Values estimated by a neural network for possibly hypothetical materials (not calculations)

We ran ML-r²SCAN on K2NaScF6 (Fm-3m) and found that its E_f is -3.57 eV per atom.

When the (10-12) surface plane of magnesium diboride (MgB2) (P6/mmm) is calculated with ML-r2SCAN+rVV10, the vacuum work function is 3.64 eV.

When amorphous Ge11Te58Se31 is calculated with ML-r2SCAN+rVV10 (remark: a learned potential made the glass), the per-atom formation energy is 0.03 eV per atom.

When the (11-20) surface of MgThPd6B (R3m) is calculated with ML-r²SCAN, the vacuum work function is 4.16 eV.

When Pm-3m MgAg(110) on Pm-3m YB6(111) is calculated with ML-r2SCAN+rVV10 (remark: this method failed a lab check), the work per unit area to separate the interface into two free surfaces is 1.52 J/m².

We ran ML-HSE on Ca7Sn(BO3)6 (R-3) and found that its optical dielectric constant is 2.85.

When amorphous Mo54Al13Ni18Mg15 is calculated with ML-r²SCAN (remark: a learned potential made the glass), the gravimetric density is 7.55 g/cc.

We ran ML-r²SCAN on Fe4Pd (Pm-3m) and found that its estimated band gap is 0.00 eV.

We ran ML-r²SCAN on HfTi2InN (P4/mmm) and found that its shear modulus is 71 GPa.

When Sr2AgBi3 (P-31m) is calculated with ML-r2SCAN+rVV10, the bulk modulus K is 39.2 GPa.

When melt-quenched amorphous GaGeTeSe (atomic ratio Ga:Ge:Te:Se = 30:13:11:46) is calculated with ML-r2SCAN+D3 (remark: a learned potential made the glass), the ΔE_form is -0.42 eV per atom.

When the (109) FeNi2Pd3 surface (P4/mmm) is calculated with ML-r²SCAN, the vacuum work function is 4.79 eV.

We ran ML-HSE on Ni4As5IrO21 (P2/c) and found that its estimated band gap is 0.96 eV.

When ScPt in contact with CdS(000-1) is calculated with ML-r2SCAN with HSE06 band edges (remark: this method failed a lab check), the n-type Schottky barrier is 0.24 eV.

We ran ML-r2SCAN+rVV10 on ML GeSe in contact with Zr(0001) and found that its W_ad (unrelaxed) is 4.72 J/m².

When CaZr0.5Ge0.5O3/LaAlO3 on AgNbO3(001) is calculated with an ML model of a dielectric-dependent hybrid + spin-orbit coupling (remark: this method failed a lab check), the conduction-band offset (LaAlO3 minus CaZr0.5Ge0.5O3) is -0.71 eV.

When Hg0.125Mg0.875Se0.25Te0.75/HgCdTe (12.5% Hg), (001) orientation, at the in-plane lattice constant of CuTe is calculated with ML-HSE06 + spin-orbit coupling (remark: this method failed a lab check), the valence-band offset (Hg0.125Mg0.875Se0.25Te0.75 minus Hg0.125Cd0.875Te) is -0.78 eV.

We ran ML-HSE on CeTa2VO8 (C2/m) and found that its estimated band gap is 2.25 eV.

When melt-quenched amorphous SiSbSeS (atomic ratio Si:Sb:Se:S = 8:19:18:55) is calculated with ML-r2SCAN+D3 (remark: a learned potential made the glass), the ΔE_form is -0.24 eV per atom.

When In3Al2N5 (P21) is calculated with ML-r²SCAN, the optical dielectric constant is 5.91.

When the (001) surface of Cs4As2O7 (C2/c) is calculated with ML-r2SCAN+rVV10, the IP is 4.84 eV.

We ran ML-r2SCAN+rVV10 on CePdIn (P63/m) and found that its E_f is -0.80 eV per atom.

We ran ML-r²SCAN on the dilute limit of Mo doping in columbium (Nb) (Im-3m) and found that its E_sol relative to the pure solute element is -0.27 eV.

When CdCN2(01-12)/Si(110) is calculated with ML-r2SCAN+rVV10 with HSE06 band edges, the valence-band offset (CdCN2 minus Si) is -1.54 eV.

We ran ML-HSE on Mg2Zn4Se3S3 (P-1) and found that its estimated band gap is 3.10 eV.

We ran ML-HSE on the (100) Be21Zn7Si2Ge2O35 surface (P-43m) (from the bulk band edges) and found that its IP is 5.30 eV.

When ZrNi4Ag (F-43m) is calculated with ML-r²SCAN, the room-temperature resistivity is 15.8 uOhm cm.

When a-CoHf (atomic ratio Co:Hf = 77:23) is calculated with ML-r²SCAN (remark: a learned potential made the glass; the modulus is about 15% above a fully relaxed glass's), the Young's modulus of elasticity is 144 GPa.

When CaHfN2 (P4/nmm) is calculated with ML-r²SCAN, the optical dielectric constant is 6.17.

We ran ML-r2SCAN with HSE06 band edges on a sulfur-for-arsenic substitution in TaRuAs (F-43m) (remark: further charges may be stable) and found that its trap level E_t − E_v (+1/0) is 1.32 eV.

When ScIn3 in contact with InP(110) is calculated with ML-r²SCAN, the specific interface energy γ_i is 0.31 J/m².

We ran ML-HSE06 + spin-orbit coupling on AlAsSb (93.75% Sb)/Al0.9375Ga0.0625As0.1875Sb0.8125, (001) orientation, at the in-plane lattice constant of InP (remark: this method failed a lab check) and found that its conduction-band offset (Al0.9375Ga0.0625As0.1875Sb0.8125 minus AlAs0.0625Sb0.9375) is 0.01 eV.